ML-HSE06 with spin-orbit coupling where it matters, averaged at 300 K, over all directions predicts that Zn2PBr in I-42d has a direction-averaged hole mass from HSE06 of 0.90 m_0.
ML-r2SCAN+rVV10 predicts that Pt4Hf3As4 in Immm, No. 71 has an enthalpy of formation of -0.74 eV/atom.
ML-HSE06 with spin-orbit coupling where it matters, averaged at 300 K, over all directions gives BeCu2SiSe2S2 in Pc, No. 7 (carriers: holes) a direction-averaged hole mass from HSE06 of 0.78 m_0.
an ML model of a dielectric-dependent hybrid+SOC predicts that the lanthanum scandate/potassium tantalate heterojunction, coherently strained to (001)-oriented GdScO3 (remark: this method failed a lab check) has a conduction band offset of KTaO3 with respect to LaScO3 of -2.60 eV.
ML-r²SCAN predicts that CoMoHf2 in P4/mmm, No. 123 has a shear elastic modulus of 63 GPa.
ML-r2SCAN+rVV10 predicts that Hf3Rb4S14 in C2/c, No. 15 has a shear elastic modulus of 12.5 GPa.
ML-r2SCAN+rVV10 with HSE06 band edges gives a film of hexagonal beryllium oxide (11-20) on tetragonal Ba2ZrO4(001), fit 2 a valence band offset of BeO with respect to Ba2ZrO4 of -1.10 eV.
ML-r2SCAN+rVV10 predicts that iridium oxide (101) with an indium(101) overlayer (remark: this method failed a lab check) has a work of separation (WoS) of 2.13 J m⁻².
ML-r²SCAN predicts that ZnGeS3 in P42/mnm, No. 136 has a bulk elastic modulus of 31.4 GPa.
ML-r2SCAN+rVV10 gives Mo-terminated trimolybdenum silicide (110) with an iridium(111) overlayer (remark: this method failed a lab check) a work of separation (WoS) of 5.31 J m⁻².
ML-r²SCAN predicts that the a-Al2O3/crystalline NbTaC2 interface, with 7 interfacial O atoms per nm² (remark: a learned potential made the glass; this method failed a lab check) has an effective work function of 4.53 eV.
ML-PBEsol gives Ir6Er2C in Fm-3m, No. 225 a shear elastic modulus of 134 GPa.
ML-HSE06 predicts that La on Ba's site in Ba4SrS5 in I4/m (remark: further charges may be stable) has a transition level ε(1+/0) measured from the VBM of 3.13 eV.
ML-r2SCAN+rVV10 gives the (0001) surface of Hf4TeSe in P63/mcm a γ_surf of 1.08 J m⁻².
ML-HSE06 predicts that the (100) surface of C14H10Br2N2 in P21/c (from the bulk band edges) has an ionization potential (IP) of 5.95 eV.
ML-r2SCAN+rVV10 predicts that tantalum(111)/single-layer molybdenum ditelluride has an unrelaxed W_sep of 1.62 J m⁻².
ML-r2SCAN+rVV10 with HSE06 band edges gives a film of A-type neodymium oxide (01-11) on tetragonal Sr3Ti2O7(001), fit 2 (remark: 4f levels left out) a valence band offset of Nd2O3 with respect to Sr3Ti2O7 of -0.19 eV.
ML-r2SCAN+rVV10 with HSE06 band edges gives a film of trigonal SrZn2P2(10-11) on hexagonal boron nitride (0001) a valence band offset of SrZn2P2 with respect to BN of 3.13 eV.
ML-HSE06+SOC gives the In0.125Al0.4375Ga0.4375As/In0.5625Al0.4375As0.4375P0.5625 heterojunction, coherently strained to (001)-oriented InP (remark: this method failed a lab check) a conduction band offset of In0.5625Al0.4375As0.4375P0.5625 with respect to In0.125Al0.4375Ga0.4375As of 0.10 eV.
ML-r2SCAN with hybrid band edges predicts that a-Sm2O3 on top of InGaAs2 (remark: a learned potential made the glass; this method failed a lab check; 4f levels left out) has a conduction-band offset ΔE_c (Sm2O3 relative to InGaAs2) of 2.33 eV.
ML-r2SCAN+rVV10 gives Ca3Rb4Br10 in I4/mmm, No. 139 an electron effective mass m* of 0.40 m_0.
ML-HSE06+SOC predicts that the gallium nitride/In0.1875Al0.5Ga0.3125N heterojunction, coherently strained to (10−10)-oriented AlN (remark: this method failed a lab check) has a valence band offset of GaN with respect to In0.1875Al0.5Ga0.3125N of 0.11 eV.
ML-r²SCAN gives Mo3Ni3Al22MnBa3 in P-1, No. 2 a shear elastic modulus of 58 GPa.
ML-r2SCAN+rVV10 predicts that Cs2Ag2ThTe4 in C2/m (at 300 K) has a k_L (no isotope scattering) of 0.73 W/mK.
ML-r²SCAN predicts that BaAgAs in P63/mmc has an enthalpy of formation of -0.96 eV/atom.
ML-r²SCAN gives IrRh5Hf2 in Fm-3m, No. 225 a plasma frequency of 5.68 eV.
ML-r²SCAN gives ZrTiGaMoN5 in Cm an enthalpy of formation of -1.09 eV/atom.
ML-vdW-DF3-opt2 predicts that the (10-13) facet of Bi2Tl2Te5 in P-3m1, No. 164 has a work function of 4.66 eV.
ML-HSE06 gives vanadium substituting for Mg in magnesium sulfide (MgS) in P63/mmc, No. 194 (remark: further charges may be stable) a transition level ε(1+/0) measured from the VBM of 1.52 eV.
ML-r2SCAN+rVV10 gives cubic rubidium hexachlorotellurate (100) on top of anti-Ruddlesden–Popper Ca4Bi2O(001) (remark: this method failed a lab check) a work of interfacial separation of 0.26 J m⁻².
ML-r²SCAN gives amorphous Sn27Se57S16 (remark: a learned potential made the glass) a total dielectric constant (electronic + ionic) of 12.8.
ML-r2SCAN+rVV10 gives CuBa3Rb2S3I9N4 in P21/c, No. 14 a m_h of 4.7 m_0.